Surrogate-model predictions

monoclinic HfO2, Zr_Hf-K_i pair by ML-estimated HSE06 => binding energy associated with Zr_Hf(0) + K_i(-1) → Zr_Hf–K_i(-1) 0.38 eV
ZnGaInO4 in P2/m, monoclinic, pair made of the vanadium interstitial and substitutional As on the O site, atomically ordered alloy by ML-predicted HSE06 hybrid DFT => binding energy (positive if they attract) (Fermi level at the conduction band's bottom) 0.92 eV
litharge-type SnO, nearest-neighbor pair of phosphorus substituting for tin and a Na_Sn substitution by ML-HSE06 => binding energy associated with Na_Sn(-1) + P_Sn(+1) → Na_Sn–P_Sn(0) 0.58 eV
diamond cubic Si in Fd-3m, Al on the Si sublattice as a nearest neighbour of Pd on the Si sublattice by ML-estimated HSE06 => binding energy (positive if they attract) (Fermi level at the valence band's top) 1.25 eV
4H-SiC in P63mc, Be_Si-Na_i pair by ML-predicted HSE06 => stabilization energy of the pair in Be_Si(-2) + Na_i(+1) → Be_Si–Na_i(-1) 1.7 eV
beta-Si3N4 in P63/m, complex of substitutional C on the Si site and the K interstitial at nearest-neighbour separation by ML-HSE06 => pair binding energy at total charge +2 0.33 eV
β-Ga2O3 in C2/m, nearest-neighbour configuration of a single Al atom replacing Ga and Fe occupying one Ga site by estimated HSE06 => fixed-charge binding energy (q = -1) 0.01 eV
bixbyite In2O3 in Ia-3, single F interstitial immediately neighbouring substitutional Sr on the In site by ML-estimated HSE06 => complex binding energy, Sr_In(+1) + F_i(0) → Sr_In–F_i(+1) 0.91 eV